Properties predicted by machine learning for real and hypothetical materials (not calculations):

Sr3Ga3AsSi2O14 [P321] by ML-r2SCAN -> static k value 12
melt-quenched amorphous Te0.51Ge0.28Se0.21 by ML-r2SCAN+rVV10 (remark: a learned potential made the glass) -> formation energy 0.0 eV per atom
fcc Ag (111) contact to monoclinic V2O5 (001) by ML-r2SCAN+rVV10 with HSE06 band edges (remark: this method failed a lab check) -> φBn 0.4 eV
melt-quenched amorphous Sb0.6P0.32Ge0.08 by ML-r2SCAN+rVV10 (remark: a learned potential made the glass) -> E-modulus 36 GPa